crystal & space group & theory & heat of formation [eV atom⁻¹] \\
\hline
PdNTe & P3121 & ML-r²SCAN+rVV10 & -0.2 \\
monoclinic SrGa8Sn6Sb6 & Pm, No. 6 & ML-r²SCAN+rVV10 & -0.2 \\